Fm-3m ErSb(100) on Fm-3m Na2Te(111) was studied in ML-r2SCAN+rVV10 with HSE06 band edges (remark: this method failed a lab check; 4f levels left out), where its n-type SBH equals 1.18 eV.

Within ML-r2SCAN+rVV10 with HSE06 band edges, monolayer PtTe2 on PdTe2 (remark: this method failed a lab check) is found to have an n-type SBH of 0.67 eV.